Properties predicted by machine learning for materials that may not exist (not simulated directly).

formula	space group	case	functional	E_form [eV]
Ti5CoRh4	P4/mmm	neutral Rh vacancy, Rh-rich	ML-DFT (r2SCAN)	1.96
Ca4Al6O13	I-43m, #217	v_Ca^0 defect, Ca-rich	ML-DFT (r2SCAN)	10.79
Na2Cu4S3	C2/m	neutral Cu vacancy, Cu-rich	ML-DFT (r2SCAN)	-0.42
MgIn4Ga4	I4/mmm, #139	v_Mg^0 defect, Mg-rich	ML-DFT (r2SCAN)	0.40
Cr15S19	P6_3/m, #176	v_S^0 defect, S-rich	ML-DFT (r2SCAN)	2.34
GeIr2Se5	P2/m, #10	v_Ir^0 defect, Ir-rich	ML-r2SCAN+rVV10	2.84
Y8Ga2Sn2CN	P4/mmm, #123	v_N^0 defect, N-rich	ML-DFT (r2SCAN)	3.95
Sc4SiTe3	P2/c, #13	v_Si^0 defect, Si-rich	ML-r2SCAN+rVV10	3.24
RbSmO2	R-3m	neutral O vacancy, O-rich	ML-DFT (r2SCAN)	6.91
Mg2Rh6N	Fm-3m	neutral N vacancy, N-rich	ML-DFT (r2SCAN)	1.50
Li2ZnS2	P4_2/nmc, #137	v_S^0 defect, S-rich	ML-DFT (r2SCAN)	3.82
Fe2Ge	Pnma, #62	v_Fe^0 defect, Fe-rich	ML-DFT (r2SCAN)	0.51